Estimated by a model fitted to DFT

Ba on Ga's site next to S on N's site in wurtzite GaN (space group P63mc) was studied in ML-estimated HSE (remark: shallow levels aren't counted), where its (2+/1+) charge transition level above the VBM equals 0.28 eV.
Hf-site W next to Hf-site Mg in HfO2 (space group Pca2_1, orthorhombic) was studied in ML-predicted HSE (remark: shallow levels aren't counted), where its (3+/2+) charge transition level above the VBM equals 0.41 eV.
A native N interstitial next to N-site O in beta-Si3N4 was studied in estimated HSE (remark: shallow levels aren't counted), where its (1-/2-) charge transition level above the VBM equals 3.09 eV.
Within surrogate HSE, La on Ga's site next to interstitial Cu in beta-Ga2O3 (space group C2/m) (remark: shallow levels aren't counted) is found to have a (2+/1+) charge transition level above the VBM of 1.87 eV.
Al on Si's site next to Ta on C's site in 3C-SiC (space group F-43m) was studied in surrogate HSE (remark: shallow levels aren't counted), where its (1+/0) charge transition level above the VBM equals 0.83 eV.
Pd on Si's site next to Te on Si's site in diamond cubic Si (space group Fd-3m) was studied in ML-predicted HSE (remark: shallow levels aren't counted), where its (2+/1+) charge transition level above the VBM equals 0.25 eV.
Within ML-estimated HSE, the vanadium interstitial next to O-site N in monoclinic ZrO2 (remark: shallow levels aren't counted) is found to have a (2+/1+) charge transition level above the VBM of 2.86 eV.
Within ML-predicted HSE, a vacancy of Al next to interstitial Cu in α-Al2O3 (space group R-3c) (remark: shallow levels aren't counted) is found to have a (0/1-) charge transition level above the VBM of 1.96 eV.